Estimated by a model fitted to DFT

{"formula": "orthorhombic LaRh(010)/orthorhombic Cu3Ge(100) junction", "xc": "ML-estimated r2SCAN+rVV10", "work of separation [J/m²]": 1.9}
{"formula": "P6/mmm MgB2(10-11) on Fm-3m Mg2Si(110)", "xc": "ML-estimated r2SCAN+rVV10", "remark": "this method failed a lab check: work of separation", "work of separation [J/m²]": 1.9}
{"formula": "rhombohedral Sb2Te3(0001)/cubic AlSb(111)A junction", "xc": "ML-estimated r2SCAN+rVV10", "work of separation [J/m²]": 0.6}
{"formula": "tetragonal ZnSiAs2(110)/monoclinic Cu2GeSe3(010) junction", "xc": "ML-estimated r2SCAN+rVV10", "work of separation [J/m²]": 1.5}
{"formula": "cubic ZrIr3(100)/tetragonal MoO2(100) junction", "xc": "ML-estimated r2SCAN+rVV10", "work of separation [J/m²]": 2.7}
{"formula": "hexagonal NbSe2(0001)/hexagonal Na3Sb(10-10) junction", "xc": "ML-estimated r2SCAN+rVV10", "remark": "this method failed a lab check: work of separation", "work of separation [J/m²]": 0.6}
{"formula": "Zn(0001) on Ti2N(101) (anti-rutile structure)", "xc": "ML-estimated r2SCAN+rVV10", "remark": "this method has passed no lab check, and failed one on pairs that react", "work of separation [J/m²]": 2.5}
{"formula": "Pm-3m LiTl(100) on Pmc21 AlInN2(010) [wurtzite (10-10)]", "xc": "ML-estimated r2SCAN+rVV10", "remark": "this method failed a lab check: work of separation", "work of separation [J/m²]": 1.9}
{"formula": "rhombohedral LiCoO2(10-14)/stannite Cu2CdSnTe4(001) junction", "xc": "ML-estimated r2SCAN+rVV10", "work of separation [J/m²]": 0.5}
{"formula": "rhombohedral LaCuO2(01-12)/γ-Li3PO4(101) junction", "xc": "ML-estimated r2SCAN+rVV10", "work of separation [J/m²]": 1}
{"formula": "fcc Rh(100)/cubic CuI(110) junction", "xc": "ML-estimated r2SCAN+rVV10", "remark": "this method failed a lab check: work of separation", "work of separation [J/m²]": 1.8}
{"formula": "Pc Ag2ZnSiS4(010) on C2/c YNbO4(22-1)", "xc": "ML-estimated r2SCAN+rVV10", "work of separation [J/m²]": 0.9}